Approximate values: calculated results with some random noise added.

Approximate PBE0 metastable ε(3-/2-) − E$_v$ for a defect pair of Ba incorporated on the Hf sublattice and In incorporated on the Hf sublattice in monoclinic HfO$_2$ (P2$_1$/c, #14): about 2.2 eV.
We consider Be on Ga's site next to N on O's site in beta-Ga2O3 (C2/m) (remark: Be_Ga–N_O(+4) has rearranged away from the named sites; Be_Ga–N_O(+4) may not be converged; the host may rearrange around Be_Ga–N_O(+4)), for which the approximate r2SCAN metastable ε(4+/5+) − E$_v$ is about -0.99 eV.
Entry for a defect pair of N incorporated on the O sublattice and N incorporated on the O sublattice in anatase TiO$_2$ (I4$_1$/amd, #141) (remark: a level of N_O–N_O may be missing): approximate HSE06 metastable ε(+/2+) − E$_v$ = about 3.17 eV.
The value we adopt for the approximate PBE0 metastable ε(-/0) − E$_v$ of a defect pair of Ge incorporated on the Si sublattice and Ge incorporated on the Si sublattice in α-quartz SiO$_2$ is about 7.3 eV.
[approximate HSE06] The metastable ε(3+/4+) − E$_v$ for a defect pair of O incorporated on the C sublattice and S incorporated on the C sublattice in 4H-SiC (remark: O_C–S_C(+4) may not be converged) is 1.3 eV.
For F on O's site next to a vacancy of O in HfSiO4 (I41/amd), the metastable ε(0/+) − E$_v$ at the approximate r2SCAN level of theory is 4.46 eV.
